Machine-learning estimates, not calculations

Q: What does surrogate r2SCAN+rVV10 give for a BaNbO3(111) (Pm-3m)/WSe2(0001) (P6_3/mmc) stack (remark: this method failed a lab check: work of separation)?
A: The work of separation is 1.5 J/m².

Task: estimate the surrogate r2SCAN+rVV10 result for P6/mmm CoSn(10-10) on P-3m1 Sc2C(01-11).
Answer: work of separation 2.7 J/m²